Within ML-r²SCAN, KNbO$_3$ (P2$_1$/c, #14) is found to have an electronic dielectric permittivity ε$_{el}$ (r2SCAN meta-GGA) of 3.6.
CaCo$_2$O$_3$(O$_2$) (Pmmn, #59) was studied in ML-HSE, where its ion-clamped dielectric constant equals 5.5.
SrBi$_2$Se$_4$ (R-3m, #166) was studied in ML-r²SCAN, where its ion-clamped dielectric constant equals 10.
Within ML-r²SCAN and r²SCAN+rVV10, ordered Mg$_{0.25}$Cd$_{0.75}$S (Pmn2$_1$, #31) is found to have an ion-clamped dielectric constant of 4.9.
Within ML-HSE, Sr$_2$NiPd$_3$Pb$_6$F$_{24}$ (P-1, #2) is found to have an ion-clamped dielectric constant of 3.0.
Ag2MgSnTe4 (I-4) was studied in ML-r²SCAN, where its electronic dielectric permittivity ε$_{el}$ (r2SCAN meta-GGA) equals 9.
Within ML-B3LYP, YSiO$_2$N (Cmcm, #63) is found to have an ion-clamped dielectric constant of 3.5.
Within ML-r²SCAN, Si$_2$BC$_2$As (Cmc2$_1$, #36) is found to have an electronic dielectric permittivity ε$_{el}$ (r2SCAN meta-GGA) of 8.
Within ML-r²SCAN+U and HSE06, Ce3O4Br (Cmcm) is found to have an ion-clamped dielectric constant of 3.9.
Within ML-r²SCAN, V$_2$S$_5$ (C222$_1$, #20) is found to have an ion-clamped dielectric constant of 9.
K$_2$HfTiSe$_2$O$_3$ (P-1, #2) was studied in ML-r²SCAN, where its electronic dielectric permittivity ε$_{el}$ (r2SCAN meta-GGA) equals 4.5.
Within ML-HSE, Hf$_3$O$_3$N$_2$ (Cmc2$_1$, #36) is found to have an ion-clamped dielectric constant of 4.7.
Within ML-r²SCAN, YSb$_3$Se$_6$ (P2$_1$/m, #11) is found to have an electronic dielectric permittivity ε$_{el}$ (r2SCAN meta-GGA) of 12.
Within ML-r²SCAN, Sm$_3$Bi$_3$P$_4$O$_{18}$ (P2$_1$/c, #14) is found to have an ion-clamped dielectric constant of 3.8.
NbSb$_2$O$_5$Cl (P-1, #2) was studied in ML-r²SCAN, where its ion-clamped dielectric constant equals 5.4.
Within ML-r²SCAN, Rb3Np4Mn2TlS12 (P1) is found to have an ion-clamped dielectric constant of 6.3.